ML-r²SCAN+rVV10 and HSE06 predicts that MnH2C6O4S in C2/c has a static k value of 4.5.